Estimated by a model fitted to DFT

ML-predicted HSE06 predicts that the Br_O-H_i pair in polar orthorhombic HfO2 (remark: shallow levels aren't counted) has a +4/+2 transition level relative to the CBM (downward) of 5.5 eV.